Machine-learning estimates, not calculations

We ran ML-estimated r²SCAN+rVV10 on Fddd Sc2S3(001) on Fm-3m KCl(100) and found that its work of interfacial separation is 0.43 J/m2.
When tetragonal IrO₂(110) on top of tetragonal CoPt(100) is calculated with ML-estimated r²SCAN+rVV10, the work of interfacial separation is 2.75 J/m2.
When hexagonal Mg(101̄1) on top of hexagonal Ru₇B₃(101̄0) is calculated with ML-estimated r²SCAN+rVV10, the work of interfacial separation is 3.5 J/m2.
We ran ML-estimated r²SCAN+rVV10 on cubic LaSn₃(100) on top of cubic BaTe(100) (remark: this method failed a lab check: work of separation) and found that its work of interfacial separation is 0.99 J/m2.
We ran ML-estimated r²SCAN+rVV10 on orthorhombic BaPd(111) on top of tetragonal Sr₂TiO₄(001) (remark: this method failed a lab check: work of separation) and found that its work of interfacial separation is 0.76 J/m2.
When tetragonal AuI(001) on top of hexagonal BeO(101̄0) is calculated with ML-estimated r²SCAN+rVV10, the work of interfacial separation is 0.29 J/m2.
We ran ML-estimated r²SCAN+rVV10 on cubic Ni(110) on top of rhombohedral Al₂O₃(011̄2) (remark: this method failed a lab check: work of separation) and found that its work of interfacial separation is 1.56 J/m2.
When an Al(001)/TaN(101̄0) (tungsten carbide structure) stack is calculated with ML-estimated r²SCAN+rVV10 (remark: this method has passed no lab check, and failed one on pairs that react), the work of separation (WoS) is 2 J/m2.
We ran ML-estimated r²SCAN+rVV10 on cubic NbO(100) on top of hexagonal Mg(101̄1) and found that its work of interfacial separation is 2.25 J/m2.
We ran ML-estimated r²SCAN+rVV10 on orthorhombic Ta₅B₆(010) on top of cubic GeTe(100) (remark: this method failed a lab check: work of separation) and found that its work of interfacial separation is 1.74 J/m2.
When hexagonal Ti₅Si₃(101̄1) on top of rhombohedral Cs₂O(0001) is calculated with ML-estimated r²SCAN+rVV10 (remark: this method failed a lab check: work of separation), the work of interfacial separation is 0.98 J/m2.
When orthorhombic Cu₃Al(100) on top of triclinic HfZrO₄(101) [baddeleyite (-101)] is calculated with ML-estimated r²SCAN+rVV10 (remark: this method failed a lab check: work of separation), the work of interfacial separation is 1.39 J/m2.
When Fm-3m CoSi2(110) on F-43m ThNiSn(110) is calculated with ML-estimated r²SCAN+rVV10 (remark: this method failed a lab check: work of separation), the work of interfacial separation is 2.82 J/m2.
We ran ML-estimated r²SCAN+rVV10 on Fm-3m TaN(100) on Pm-3m YMg(110) and found that its work of interfacial separation is 2.51 J/m2.
When Pnma Cr3C2(101) on P42/mnm CrO2(100) is calculated with ML-estimated r²SCAN+rVV10, the work of interfacial separation is 3.41 J/m2.
We ran ML-estimated r²SCAN+rVV10 on tetragonal Cr₅B₃(001) on top of cubic ZrIr₃(100) and found that its work of interfacial separation is 6.76 J/m2.
We ran ML-estimated r²SCAN+rVV10 on orthorhombic ZrTe₅(010) on top of tetragonal TaNi₂(110) and found that its work of interfacial separation is 1.63 J/m2.
We ran ML-estimated r²SCAN+rVV10 on P4/mmm TiAlN2(001) [rock salt (100)] on Im-3m Li(100) and found that its work of interfacial separation is 1.36 J/m2.
When cubic AuZn(111) on top of orthorhombic PtO₂(010) is calculated with ML-estimated r²SCAN+rVV10 (remark: this method failed a lab check: work of separation), the work of interfacial separation is 3.02 J/m2.
When Pm-3m YZn(100) on Pbcn Mo2C(101) is calculated with ML-estimated r²SCAN+rVV10, the work of interfacial separation is 3.83 J/m2.
When trigonal Ta₂C(011̄1) on top of tetragonal MgH₂(101) is calculated with ML-estimated r²SCAN+rVV10 (remark: this method failed a lab check: work of separation), the work of interfacial separation is 2.11 J/m2.
When rhombohedral RbIO₃(112̄0) on top of tetragonal YPO₄(100) is calculated with ML-estimated r²SCAN+rVV10, the work of interfacial separation is 1.05 J/m2.
When P6222 NbSi2(10-11) on C2/m Ta2Te3(20-1) is calculated with ML-estimated r²SCAN+rVV10, the work of interfacial separation is 0.82 J/m2.
We ran ML-estimated r²SCAN+rVV10 on Pm-3m MgAg(100) on P63/mmc Tm(10-11) and found that its work of interfacial separation is 2.54 J/m2.